Pd2MnRu(110) surface [Fm-3m, cubic]
functional: ML-r2SCAN
workfunction: 4.63 eV

Y4Hf5P10 [P2/m], (211) surface
functional: ML-LDA
workfunction: 4.08 eV

Ta4Ga2N(011) surface [Pbam, orthorhombic]
functional: ML-r2SCAN
workfunction: 3.99 eV

La3TiN4(201) surface [Cmmm, orthorhombic]
functional: ML-r2SCAN
workfunction: 1.74 eV